Estimated by a model fitted to DFT

Task: estimate the surrogate r2SCAN+rVV10 result for wurtz-stannite Cu2HgSiS4(010)/orthorhombic ZnSiN2(100).
Answer: work of separation 0.96 J m⁻²

Task: estimate the surrogate r2SCAN+rVV10 result for cubic HfRu(110)/α-Mg3Sb2(10-11) (remark: this method failed a lab check: work of separation).
Answer: work of separation 1.89 J m⁻²

Q: What does surrogate r2SCAN+rVV10 give for hexagonal LaCu2(10-11)/B2 TiRe(110)?
A: The work of separation is 3.2 J m⁻².

Q: What does surrogate r2SCAN+rVV10 give for monoclinic MoO2(100)/rhombohedral IrF3(10-14) (remark: this method failed a lab check: work of separation)?
A: The work of separation is 2.49 J m⁻².

Q: What does surrogate r2SCAN+rVV10 give for I41/a BaWO4(101) on P63mc CdS(10-10)?
A: The work of separation is 0.59 J m⁻².

Task: estimate the surrogate r2SCAN+rVV10 result for rhombohedral Pt3Te4(0001)/monoclinic Cu2SiS3(010) (remark: this method failed a lab check: work of separation).
Answer: work of separation 0.29 J m⁻²

Task: estimate the surrogate r2SCAN+rVV10 result for L12 Ni3Si(100)/tetragonal BaO2(001) (remark: this method failed a lab check: work of separation).
Answer: work of separation 3.49 J m⁻²

Q: What does surrogate r2SCAN+rVV10 give for L12 ThRh3(100)/hexagonal Y5Ge3(10-10)?
A: The work of separation is 4.17 J m⁻².

Q: What does surrogate r2SCAN+rVV10 give for orthorhombic Rb2Se3(010)/tetragonal ZnGeAs2(100)?
A: The work of separation is 0.57 J m⁻².

Task: estimate the surrogate r2SCAN+rVV10 result for trigonal PtSe2(0001)/MoSi2-type TaNi2(112).
Answer: work of separation 2.21 J m⁻²

Task: estimate the surrogate r2SCAN+rVV10 result for tetragonal Hf2Si(101)/tetragonal Fe2B(001).
Answer: work of separation 4.03 J m⁻²

Task: estimate the surrogate r2SCAN+rVV10 result for bcc K(111)/D022 NbGa3(001).
Answer: work of separation 1.11 J m⁻²

Task: estimate the surrogate r2SCAN+rVV10 result for orthorhombic ScAlO3(001)/antiperovskite K3AuO(110).
Answer: work of separation 0.77 J m⁻²

Q: What does surrogate r2SCAN+rVV10 give for Pm-3m BaMoO3(100) on P6/mmm ThNi2(0001)?
A: The work of separation is 2.91 J m⁻².

Task: estimate the surrogate r2SCAN+rVV10 result for I4/mmm BaO2(001) on Pm-3m KMgF3(100).
Answer: work of separation 1.14 J m⁻²

Q: What does surrogate r2SCAN+rVV10 give for orthorhombic CaNb2O4(100)/tetragonal CdSnP2(100)?
A: The work of separation is 1.23 J m⁻².

Q: What does surrogate r2SCAN+rVV10 give for CsCl-type PrHg(111)/rock-salt LaBi(100)?
A: The work of separation is 1.23 J m⁻².

Task: estimate the surrogate r2SCAN+rVV10 result for orthorhombic SrZrO3(001)/β-PbF2(110).
Answer: work of separation 1.24 J m⁻²

Task: estimate the surrogate r2SCAN+rVV10 result for TaN(10-10) (P-6m2)/tetragonal Hf3Ge(100).
Answer: work of separation 3.49 J m⁻²

Task: estimate the surrogate r2SCAN+rVV10 result for F-43m SiC(110) on Pnma BaCeO3(001).
Answer: work of separation 2.26 J m⁻²

Q: What does surrogate r2SCAN+rVV10 give for B27-TiB(101)/γ′-Cu3Al(100)?
A: The work of separation is 3.49 J m⁻².

Task: estimate the surrogate r2SCAN+rVV10 result for cubic ScS(100)/cubic LaPt2(100).
Answer: work of separation 1.57 J m⁻²

Q: What does surrogate r2SCAN+rVV10 give for P6/mmm SrPd5(0001) on I4/mcm CoSn2(110)?
A: The work of separation is 3.49 J m⁻².

Task: estimate the surrogate r2SCAN+rVV10 result for Re-terminated ReB2(0001) (rhenium diboride structure) covered by Pt3Sn(111) (remark: this method has passed no lab check, and failed one on pairs that react).
Answer: work of separation 4.41 J m⁻²